Estimates from a network trained on simulations.

Li4AsH in Cmc21, neutral As vacancy, As-rich; ML-r2SCAN meta-GGA; formation enthalpy: 4.13 eV
intermetallic Ho$_{2}$Cr$_{8}$CoRh in Ima2, No. 46; ML-r2SCAN meta-GGA; plasma frequency ω$_{p}$: 1.65 eV
(010) Sb$_{5}$Au$_{2}$ surface in C2/c, No. 15; ML-r2SCAN meta-GGA; E$_{vac}$ − E$_{F}$: 4.55 eV
YAM (yttrium aluminium monoclinic), Mg-on-Y substitution ($\mathrm{Mg_{Y}}$); ML-r2SCAN with HSE06 band edges (remark: further charges may be stable); (0/-) level relative to the valence band maximum: 1.52 eV
ordered CaBr$_{0.5}$Cl$_{1.5}$ in C2/m, No. 12; ML-r2SCAN meta-GGA; r2SCAN-calculated ε$_{inf}$: 2.73
lanthanum in ruthenium at 800 K; ML-r2SCAN meta-GGA; ΔG$_{seg}$ at grain boundaries: -1.59 eV
BiSiTe$_{3}$ in P-31m, No. 162, As-on-Te substitution ($\mathrm{As_{Te}}$); ML-r2SCAN+rVV10 with HSE06 band edges (remark: further charges may be stable); (0/-) level relative to the valence band maximum: 0.00 eV
TiAl$_{5}$Sb$_{3}$Te$_{3}$Ir$_{2}$O$_{6}$ in C2/m, No. 12; ML-r2SCAN+rVV10; m$_{e}$*: 0.86 m_0